Estimates, from a fitted model

# ML-estimated formation energy [eV/atom]
TeLaI, -1.76
LuPt, -1.18
SbO, -1.20
MnCo2, -0.12
SrFe2, 0.17
YV2Br6, -1.59
CaCl1.6Br0.4, -2.68
LiH2ClO3, -0.77
YAg5, -0.18
Nd4Ti3Si4O9, -2.75
Ga4CO4, -1.72
Be3P2, -0.49
F4LiMgRb, -3.47
triclinic Re2P4O13 (#2), -2.10
P2/c La7O6Cl9, -3.43
BaHf, 0.07
CsFeO2, -1.79
SiAgBr5, -0.83
Cu2Si, -0.06
Al8Ru3, -0.55
K2CdWO4, -1.89
Li2Dy2Mg3V6O22, -2.80
Zr7P4O8, -2.94
Al2GeO4, -2.82
Sr3BiBr9, -1.87
NaIF4, -1.95
CoCu3Br9, -0.52
MgSnBr2Cl2, -1.42
MgFeSe2, -0.90
Tl3Na(MoO4)2, -1.70
AlCoAsS, -0.66
Ag8SnTe6, -0.17